At the ML-DFT (r2SCAN) level, Ag2 Ba1 F8 Zr1 (Cmmm) shows a hole effective mass along the c axis of 7.2 mₑ.